HfBaSe<sub>3</sub> (space group P-1, no. 2) / ML-r²SCAN / electronic part of the relative permittivity at the r²SCAN level: 8
ZnSb<sub>2</sub> (space group P2<sub>1</sub>/c, no. 14) / ML-r²SCAN+rVV10 / shear elastic modulus: 24 GPa
Y4ZnS3 (space group Pm-3m) / ML-HSE06 / estimated bandgap energy: 0.0 eV
(01-14)-oriented Ga<sub>2</sub>MgH<sub>8</sub> surface (space group P-3m1, no. 164) / ML-r²SCAN / surface energy: 0.1 J m⁻²
Fe<sub>4</sub>LiNa<sub>3</sub>F<sub>16</sub> (space group I4<sub>1</sub>md, no. 109) / ML-r²SCAN+U / formation energy from the elements: -2.8 eV per atom
(132)-oriented SPtAu<sub>2</sub>Ga<sub>4</sub> surface (space group Cmmm, no. 65) / ML-PBEsol / surface energy: 0.7 J m⁻²
(201)-oriented VInSc<sub>4</sub>Si<sub>4</sub> surface (space group P4/m, no. 83) / ML-r²SCAN / electron work function: 4.0 eV
KAsO<sub>3</sub> (space group R-3, no. 148) / ML-r²SCAN / effective mass of electrons: 0.5 mₑ
tetragonal zirconium silicon sulfide (001)/cubic strontium titanate (100) interface / ML-r²SCAN+rVV10 (remark: this method failed a lab check) / separation work: 0.5 J m⁻²
TiCaC<sub>2</sub>O<sub>6</sub> (space group Pmc2<sub>1</sub>, no. 26), promethium incorporated on the calcium sublattice (PmCa), in the growth limit that most favours this defect / ML-r²SCAN with HSE06 band edges (remark: further charges may be stable) / formation energy for E<sub>F</sub> in the middle of the band gap: 0.1 eV
Zn<sub>3</sub>S<sub>4</sub> (space group R-3m, no. 166) / ML-r²SCAN+rVV10 / formation energy from the elements: -0.6 eV per atom
cubic cadmium sulfide (110)/orthorhombic indium oxyfluoride (101) interface, coincidence cell 2 / ML-r²SCAN+rVV10 (remark: this method failed a lab check) / separation work: 0.7 J m⁻²
Ca2HfO4 (space group Pbca), (210) surface / ML-r²SCAN+U / VBM depth below vacuum: 5.5 eV
Sr5Nb4Bi6S15O8 (space group P212121), Nb and Sr on each other's sites, charge: 0 / ML-r²SCAN / defect formation energy E<sub>form</sub> of a closely spaced antisite pair: 4.1 eV
TaSe bilayer / ML-r²SCAN+rVV10 (remark: this method failed a lab check) / interfacial work of separation: 0.50 J m⁻²
amorphous Si61Al30Ti9 oxynitride with 37% N / ML-r²SCAN (remark: a learned potential made the glass) / form. energy: -2.2 eV per atom
(100)-oriented HfZr<sub>2</sub>Ba<sub>2</sub>O<sub>8</sub> surface (space group Cm, no. 8) / ML-r²SCAN / surface energy: 1.0 J m⁻²
ZnPt<sub>3</sub>Sr<sub>2</sub> (space group Cm, no. 8) / ML-r²SCAN+rVV10 / shear elastic modulus: 39 GPa
amorphous Zr66Si20Mg14 oxide / ML-r²SCAN with HSE06's shift (remark: a learned potential made the glass; this method failed a lab check) / estimated optical band gap E<sub>g</sub> from the Tauc plot: 5.3 eV
glassy La<sub>0.49</sub>Mg<sub>0.42</sub>Al<sub>0.09</sub>O<sub>0.83</sub>N<sub>0.31</sub> / ML-r²SCAN (remark: a learned potential made the glass) / total dielectric constant (electronic + ionic): 21
RbEuBr3 (space group I4/mcm), Br migration by the vacancy mechanism, charge: -1, path: the easiest / ML-r²SCAN+rVV10 on a learned potential's paths / diffusion barrier: 0.3 eV
glassy Te<sub>58</sub>Ge<sub>36</sub>Sb<sub>6</sub> / ML-r²SCAN+rVV10 (remark: a learned potential made the glass) / energy of formation from the elements: 0.1 eV per atom
Ir<sub>4</sub>NiCa<sub>2</sub>Sb<sub>3</sub> (space group P-4m2, no. 115) / ML-r²SCAN / unscreened plasma frequency: 2.6 eV
film of orthorhombic strontium zinc oxide (001) on monoclinic lanthanum niobate (010) / ML-r²SCAN+rVV10 with HSE06 band edges / E<sub>v</sub>(SrZnO<sub>2</sub>) - E<sub>v</sub>(LaNbO<sub>4</sub>): 0.9 eV
Lu2ZrCl3 (space group P-3m1), neutral Cl vacancy, Cl-rich / ML-r²SCAN / E<sub>form</sub>: 3.9 eV
CaNi2Si (space group R3m) / ML-HSE06 / estimated bandgap energy: 0.0 eV
melt-quenched amorphous Co<sub>55</sub>P<sub>31</sub>Si<sub>8</sub>Zr<sub>6</sub> / ML-r²SCAN (remark: a learned potential made the glass) / energy of formation from the elements: -0.4 eV per atom
glassy Se<sub>57</sub>As<sub>29</sub>S<sub>14</sub> / ML-r²SCAN+D3 (remark: a learned potential made the glass) / form. energy: 0.0 eV per atom
W (space group Im-3m, no. 229), isolated Al impurity / ML-r²SCAN / solution energy referenced to the solute's elemental chemical potential: 0.0 eV
BiScO<sub>4</sub>F<sub>4</sub> (space group P2<sub>1</sub>/m, no. 11) / ML-r²SCAN+rVV10 (remark: without LO-TO splitting) / maximum zone-center phonon frequency (no LO-TO splitting): 1625 1/cm
(211)-oriented InS surface (space group I4/mmm, no. 139) / ML-r²SCAN / VBM depth below vacuum: 5.1 eV
glassy SiO<sub>2</sub>-MgO-Al<sub>2</sub>O<sub>3</sub> (molar ratio 62:31:7) / ML-r²SCAN+rVV10 (remark: a learned potential made the glass) / energy of formation from the elements: -3.0 eV per atom